| Crystal | Functional | Remark | n-type Schottky barrier [eV] |
|---|---|---|---|
| RbF(100) (Fm-3m) covered by Co(111) (Fm-3m) | ML-r2SCAN+rVV10 with HSE06 band edges | this method failed a lab check | 3.12 |
| Fm-3m ThSe(100) on P-3m1 HfSe2(0001) | ML-r2SCAN+rVV10 with HSE06 band edges | this method failed a lab check | 0.17 |
| Mg2SiO4(100) (Pnma) covered by Hf2Ge(211) (I4/mcm) | ML-r2SCAN+rVV10 with HSE06 band edges | this method failed a lab check | 2.39 |
| ScAlN2(100) (Pmc21) [wurtzite (11-20)] covered by In(101) (I4/mmm) | ML-r2SCAN+rVV10 with HSE06 band edges | this method failed a lab check | 1.88 |
| Bi2Se3O10(110) (C2/c) covered by W5Si3(110) (I4/mcm) | ML-r2SCAN+rVV10 with HSE06 band edges | this method failed a lab check | 1.68 |
| BaZnOS(110) (Cmcm) covered by NbGa3(112) (I4/mmm), coincidence cell 2 | ML-r2SCAN+rVV10 with HSE06 band edges | this method failed a lab check | 1.78 |
| Ga2AsP(100) (P-4m2) [zincblende (110)] covered by ScSb(100) (Fm-3m) | ML-r2SCAN+rVV10 with HSE06 band edges | this method failed a lab check | 1.04 |
| CaH2(100) (Pnma) covered by TiAl3(112) (I4/mmm) | ML-r2SCAN+rVV10 with HSE06 band edges | this method failed a lab check | 1.27 |
| Pnma Co2Si(001) on R-3m RbLuS2(10-14) | ML-r2SCAN+rVV10 with HSE06 band edges | this method failed a lab check | 1.13 |
| Pmmn Ag3Sn(100) on I4/m Ba2CaWO6(110) | ML-r2SCAN+rVV10 with HSE06 band edges | this method failed a lab check | 0.86 |
| GaP(110) (F-43m) covered by Al(111) (Fm-3m) | ML-r2SCAN+rVV10 with HSE06 band edges | this method failed a lab check | 1.21 |
| P63/mmc C(0001) on Imma MgB7(010) | ML-r2SCAN+rVV10 with HSE06 band edges | this method failed a lab check | 1.41 |